Approximate values from a learned model for possibly hypothetical materials (not calculations):

Task: estimate the ML-r²SCAN result for AlPd$_{3}$Mg$_{3}$ (space group C2/m).
Answer: bare plasma frequency ω$_{pl}$ 5.53 eV

Task: estimate the ML-r²SCAN result for Li2Nb2Cu10Pd3 (space group P-62m).
Answer: bare plasma frequency ω$_{pl}$ 3.39 eV

Q: What does ML-r²SCAN give for Be2SbSe2 (space group Ccc2)?
A: The bare plasma frequency ω$_{pl}$ is 2.99 eV.

Task: estimate the ML-r²SCAN+rVV10 result for BiNbCa$_{4}$O (space group I4mm).
Answer: bare plasma frequency ω$_{pl}$ 2.07 eV

Task: estimate the ML-r²SCAN result for Au$_{3}$PtGa$_{4}$ScY (space group R$\bar{3}$).
Answer: bare plasma frequency ω$_{pl}$ 4.03 eV

Q: What does ML-r²SCAN give for Ru$_{3}$CaB$_{2}$ (space group Cm)?
A: The bare plasma frequency ω$_{pl}$ is 3.48 eV.

Task: estimate the ML-r²SCAN result for Al$_{2}$Mo$_{5}$Pt (space group P$\bar{4}$m2).
Answer: bare plasma frequency ω$_{pl}$ 3.48 eV

Q: What does ML-r²SCAN give for ZrAl5In7Ge14 (space group R-3m)?
A: The bare plasma frequency ω$_{pl}$ is 2.33 eV.

Q: What does ML-r²SCAN give for Y4Zn33Ni2Ir3 (space group C2/m)?
A: The bare plasma frequency ω$_{pl}$ is 3.39 eV.

Q: What does ML-r²SCAN give for Mn4Fe2Sn3Sb3 (space group Pm)?
A: The bare plasma frequency ω$_{pl}$ is 2.84 eV.

Q: What does ML-r²SCAN give for Fe$_{4}$Bi$_{2}$N$_{13}$ (space group R3m)?
A: The bare plasma frequency ω$_{pl}$ is 1.23 eV.

Task: estimate the ML-r²SCAN result for Al$_{2}$ScCa (space group P4/mmm).
Answer: bare plasma frequency ω$_{pl}$ 4.34 eV

Q: What does an ML model of the bands' velocities (r²SCAN, with PBEsol's spin-orbit correction) give for CuGa$_{24}$Hf$_{2}$Ge$_{5}$ (space group I4mm)?
A: The unscreened plasma frequency ω$_{p}$ from the r²SCAN functional is 4.00 eV.

Task: estimate the ML-r²SCAN result for AlIrRuV (space group F$\bar{4}$3m).
Answer: bare plasma frequency ω$_{pl}$ 2.66 eV

Task: estimate the ML-r²SCAN+rVV10 result for La$_{2}$As (space group I4/mmm).
Answer: bare plasma frequency ω$_{pl}$ 3.26 eV

Task: estimate the ML-r²SCAN result for InPd2Sb2 (space group Pmmn).
Answer: bare plasma frequency ω$_{pl}$ 4.82 eV